ML estimates for real and hypothetical materials (not first-principles results).

When SrDy2Al2O7 (I4/mmm) is calculated with ML-r2SCAN0 (remark: 4f levels left out), the predicted band gap with SOC is 6.44 eV.
We ran ML-r2SCAN+rVV10 on Ag2TcF8 (C2/m, no. 12) and found that its predicted band gap with SOC is 0.08 eV.
We ran ML-HSE06 on In2GaP3 (R-3, no. 148) and found that its predicted band gap with SOC is 1.50 eV.
We ran ML-HSE06 on K3Sr4MgF13 (Pm-3m, no. 221) and found that its predicted band gap with SOC is 8.01 eV.